Neural-network predictions for possibly hypothetical materials (not first-principles results)

When the β-Al1.25In0.25Ga0.5O3/β-(AlxGa1−x)2O3 (x = 0.25) interface (substrate: β-In0.25Ga1.75O3(010)) is calculated with an ML model of a dielectric-dependent hybrid+SOC (remark: this method failed a lab check), the valence band offset ΔEv (positive if lower in β-Al0.5Ga1.5O3) is -0.23 eV.
When the β-Al0.75In0.5Ga0.75O3/β-AlInxGa1−xO3 (x = 0.5) interface (substrate: β-Al0.25Ga1.75O3(010)) is calculated with an ML model of a dielectric-dependent hybrid+SOC (remark: this method failed a lab check), the valence band offset ΔEv (positive if lower in β-AlIn0.5Ga0.5O3) is 0.09 eV.
We ran an ML model of a dielectric-dependent hybrid+SOC on the KTaO3/NaSbO3 interface (substrate: PbSn0.75Ti0.25O3(001)) (remark: this method failed a lab check) and found that its valence band offset ΔEv (positive if lower in NaSbO3) is 0.41 eV.
When PbTiO3/CaZrO3 on KNbO3(001) is calculated with an ML model of a dielectric-dependent hybrid+SOC (remark: this method failed a lab check), the valence band offset ΔEv (positive if lower in CaZrO3) is 1.52 eV.
When KNb0.75Sb0.25O3/NaSbO3 on KTaO3(001) is calculated with an ML model of a dielectric-dependent hybrid+SOC (remark: this method failed a lab check), the valence band offset ΔEv (positive if lower in NaSbO3) is 0.34 eV.
When the NaTaxSb1−xO3 (x = 0.5)/CaxPb1−xZrO3 (x = 0.5) interface (substrate: PrScO3(001)) is calculated with an ML model of a dielectric-dependent hybrid+SOC (remark: this method failed a lab check), the valence band offset ΔEv (positive if lower in Ca0.5Pb0.5ZrO3) is -1.41 eV.
When the SrSnxGe1−xO3 (x = 0.75)/KTaxNb1−xO3 (x = 0.5) interface (substrate: LaAl0.75Sc0.25O3(001)) is calculated with an ML model of a dielectric-dependent hybrid+SOC (remark: this method failed a lab check), the valence band offset ΔEv (positive if lower in KTa0.5Nb0.5O3) is -0.30 eV.
We ran an ML model of a dielectric-dependent hybrid+SOC on Ba0.5Ca0.5Hf0.25Ti0.75O3/BaZrO3 on La0.5Bi0.5In0.5Y0.5O3(001) (remark: this method failed a lab check) and found that its valence band offset ΔEv (positive if lower in BaZrO3) is 0.48 eV.
When the KxNa1−xNbO3 (x = 0.5)/LaAlxSc1−xO3 (x = 0.25) interface (substrate: LaSc0.25In0.75O3(001)) is calculated with an ML model of a dielectric-dependent hybrid+SOC (remark: this method failed a lab check), the valence band offset ΔEv (positive if lower in LaAl0.25Sc0.75O3) is 0.29 eV.
We ran an ML model of a dielectric-dependent hybrid+SOC on the KTaxSb1−xO3 (x = 0.5)/YScO3 interface (substrate: LSAT(001)) (remark: this method failed a lab check) and found that its valence band offset ΔEv (positive if lower in YScO3) is -0.62 eV.
We ran an ML model of a dielectric-dependent hybrid+SOC on the β-(InxGa1−x)2O3 (x = 0.125)/β-Al0.25In0.25Ga1.5O3 interface (substrate: β-Al1.5In0.5O3(001)) (remark: this method failed a lab check) and found that its valence band offset ΔEv (positive if lower in β-Al0.25In0.25Ga1.5O3) is -0.02 eV.
When the La0.5Y0.5Sc0.75Lu0.25O3/NaSbO3 interface (substrate: NaNbO3(001)) is calculated with an ML model of a dielectric-dependent hybrid+SOC (remark: this method failed a lab check), the valence band offset ΔEv (positive if lower in NaSbO3) is 1.19 eV.